Sc2Mg2GaAgPt2 (space group P-4m2, no. 115) by ML-r2SCAN → absorptance averaged over the solar spectrum in the opaque limit 35.5 %